Estimates, from a fitted model

Columns: ML-estimated bulk modulus [GPa]; ML-estimated formation enthalpy [eV per atom]; ML-estimated Debye characteristic temperature [K]
WFe2B6 271 -0.29 713
LuI3Si3 21.3 -0.72 172
BaH4Pd 35.8 -0.44 259
La2.76Cr0.24ScO 61 -1.26 229
AuAl 124 -0.41 252
Mn2STe 45.7 -0.74 207
Fe0.08Zn0.92S 75 -0.99 336
BaNaF3 55 -3.71 352
OsTiSi 234 -0.79 410
CoN2F8 12.2 -1.07 215
Ti3Zn3SiH18O20 53 -1.69 456
cubic GdPd3Si0.088B0.352 (space group Pm-3m) 146 -0.80 251
Ti0.96Sr0.04NiSn 123 -0.58 412
Ag7Hf3AsS12 54 -0.75 194
TaSr2SmO6 140 -3.45 411
TaGdBa2O6 148 -3.45 388